Estimates, from a fitted model

For each compound: ML-estimated band gap [electron-volts]; ML-estimated point of fusion [K]; ML-estimated bulk modulus [gigapascals]
H4V0.3C2.7I2O2: 1.98 481 9.9
NaSr4P3S12: 3.27 1177 35.3
Y2P2IO9: 4.96 1625 94
AlCeSe3: 1.97 1516 52
B12Se0.95Pt0.05: 2.68 2222 158
Ru0.9Co0.1As2: 0.68 1457 155
Ag2(TeO3)2(TeO4): 1.97 1083 115
Te3As: 0.69 603 25.5